Machine-learning estimates, not calculations

ML-r2SCAN+rVV10 predicts that Dy(0001) with an IrGe₄(0001) overlayer has an ideal work of separation of 3.48 J m⁻².
ML-r2SCAN+rVV10 gives K(110) with a CoSn(101̄0) overlayer an ideal work of separation of 1.06 J m⁻².
ML-r2SCAN+rVV10 predicts that NaLuS₂(101̄4) with a Ti₂InN(0001) overlayer (remark: this method failed a lab check: work of separation) has an ideal work of separation of 1.65 J m⁻².
ML-r2SCAN+rVV10 predicts that TlBiS₂(011̄2) with a Cs₂S₃(010) overlayer has an ideal work of separation of 0.28 J m⁻².
ML-r2SCAN+rVV10 predicts that ferroelectric orthorhombic HfO₂(210) with a SnSe(100) (Pnma) overlayer has an ideal work of separation of 0.67 J m⁻².
ML-r2SCAN+rVV10 predicts that NdSe₂(100) with a SrHg(100) overlayer (remark: this method failed a lab check: work of separation) has an ideal work of separation of 1.31 J m⁻².
ML-r2SCAN+rVV10 gives Li₂S(111) with a Nb₃Ge(111) overlayer (remark: this method failed a lab check: work of separation) an ideal work of separation of 1.62 J m⁻².
ML-r2SCAN+rVV10 predicts that CsS(010) with a LiF(100) overlayer has an ideal work of separation of 0.17 J m⁻².
ML-r2SCAN+rVV10 gives the Zn(0001)/LaPO₄(010) interface (remark: this method failed a lab check: a work of adhesion's change between two substrates) an ideal work of separation of 0.38 J m⁻².
ML-r2SCAN+rVV10 gives I4/mcm Mo5Ge3(110) on P63/mmc Ru(10-10) an ideal work of separation of 4.78 J m⁻².
ML-r2SCAN+rVV10 gives Sc₂O₂S(0001) with a RuAl(100) overlayer (remark: this method failed a lab check: work of separation) an ideal work of separation of 2 J m⁻².
ML-r2SCAN+rVV10 gives Mo₃Ge(111) with a MnIr(110) overlayer an ideal work of separation of 4.4 J m⁻².
ML-r2SCAN+rVV10 gives PbSe(111) with a Cu(100) overlayer (remark: this method failed a lab check: work of separation) an ideal work of separation of 0.79 J m⁻².
ML-r2SCAN+rVV10 gives P63/mmc Re(0001) on P213 PtAl(110) an ideal work of separation of 3.61 J m⁻².
ML-r2SCAN+rVV10 gives hexagonal CdSe(112̄0) with a zinc-blende BN(110) overlayer an ideal work of separation of 0.3 J m⁻².
ML-r2SCAN+rVV10 gives AlSb(110) with a TiC(100) overlayer (remark: this method failed a lab check: work of separation) an ideal work of separation of 1.09 J m⁻².